Machine-learning estimates for materials that may not exist:

ML-r2SCAN+rVV10 with HSE06 band edges run on Ga(010)/fluorite-structured CeO2(111) stack finished: electron barrier = 0.8 eV
ML-HSE06 run on BaGa4O7 in C2/c finished: electronic permittivity = 3.0
ML-r2SCAN+rVV10 with HSE06 band edges run on monolayer α-In2Se3 (octahedral In down) on NiAl(110) (remark: this method failed a lab check) finished: electron barrier = -0.1 eV
ML-RPBE run on BiTaO4 in Pnna, (101) surface finished: adsorption energy of N by RPBE = 2.6 eV